Values estimated by a neural network for materials that may not exist

When Sc<sub>2</sub>HgB<sub>2</sub> [No. 65] is calculated with ML-r2SCAN, the interband ε2 (1 eV) is 14.1.

When HfTiCdN [P-3m1] is calculated with ML-r2SCAN, the interband ε2 (1 eV) is 34.8.

We ran ML-r2SCAN on Co2Be9Ge [P-4m2] and found that its interband ε2 (1 eV) is 23.7.

When B3MgAg2 [Pmc21] is calculated with ML-r2SCAN, the interband ε2 (1 eV) is 25.1.

We ran ML-r2SCAN on Ru<sub>2</sub>Zn<sub>9</sub>Al<sub>3</sub> [No. 164] and found that its interband ε2 (1 eV) is 21.8.

When Ca<sub>3</sub>V<sub>3</sub>Sn<sub>7</sub>Pt<sub>6</sub> [No. 12] is calculated with ML-r2SCAN, the interband ε2 (1 eV) is 27.7.

When PdAuAs [P21/c] is calculated with ML-r2SCAN, the interband ε2 (1 eV) is 40.8.

When W<sub>2</sub>Rh<sub>9</sub>Cu [No. 123] is calculated with ML-r2SCAN, the interband ε2 (1 eV) is 67.

We ran ML-r2SCAN on AgInSeS [No. 160] and found that its interband ε2 (1 eV) is 1.59.

We ran ML-r2SCAN on Ce<sub>2</sub>CaGa<sub>2</sub> [No. 12] and found that its interband ε2 (1 eV) is 31.9.

We ran ML-r2SCAN on K<sub>6</sub>O<sub>7</sub>Cd<sub>16</sub> [No. 225] and found that its interband ε2 (1 eV) is 7.7.

When Ca<sub>3</sub>MgPt<sub>4</sub> [No. 123] is calculated with ML-r2SCAN, the interband ε2 (1 eV) is 44.0.

We ran ML-r2SCAN on La<sub>2</sub>Pt<sub>3</sub>Ga<sub>2</sub> [No. 63] and found that its interband ε2 (1 eV) is 34.7.

When Ca<sub>10</sub>La<sub>3</sub>Ce<sub>2</sub>Pt<sub>5</sub>N<sub>5</sub> [No. 12] is calculated with ML-r2SCAN, the interband ε2 (1 eV) is 17.1.

We ran ML-r2SCAN on YMg3Zr4Ni6Pt2 [Pmm2] and found that its interband ε2 (1 eV) is 36.3.

When Sc<sub>2</sub>Ti<sub>2</sub>Ga<sub>2</sub>Pd<sub>4</sub>Se [No. 71] is calculated with ML-r2SCAN, the interband ε2 (1 eV) is 30.3.

We ran ML-r2SCAN on LaZr2As3 [Immm] and found that its interband ε2 (1 eV) is 10.4.

When VRuRhZn [No. 216] is calculated with ML-r2SCAN, the interband ε2 (1 eV) is 32.6.

We ran ML-r2SCAN on Sc10Ti2PdPt3 [Pbam] and found that its interband ε2 (1 eV) is 33.2.

We ran ML-r2SCAN on TiReAl2 [Fm-3m] and found that its interband ε2 (1 eV) is 26.5.

When Mg5Nb2Co2Te11As4 [I4/m] is calculated with ML-r²SCAN+rVV10, the interband ε2 (1 eV) is 9.6.

When La<sub>3</sub>Pt<sub>8</sub>B<sub>6</sub> [No. 69] is calculated with ML-r2SCAN, the interband ε2 (1 eV) is 28.7.

We ran ML-r2SCAN on SrSi<sub>6</sub>Rh<sub>2</sub>W<sub>2</sub> [No. 121] and found that its interband ε2 (1 eV) is 19.2.

We ran ML-r2SCAN on Pt<sub>4</sub>Ir [No. 87] and found that its interband ε2 (1 eV) is 64.